{"formula": "amorphous Ga69Ti31 oxide", "xc": "ML-r²SCAN", "remark": "a learned potential made the glass", "static dielectric constant": 15.1}
{"formula": "CuSe2 (copper diselenide)", "sg": "P63/mmc", "case": "interstitial Se (Se_i) diffusion, path: the easiest", "xc": "ML-r²SCAN+rVV10 on a learned potential's paths", "migration barrier [eV]": 0.30}
{"formula": "MgAg2SiTe3S", "sg": "Cm", "xc": "ML-r²SCAN", "electronic permittivity by r2SCAN": 7.43}
{"formula": "YSi3Pd3Ru2", "sg": "P-6m2", "xc": "ML-r²SCAN", "shear modulus [GPa]": 77}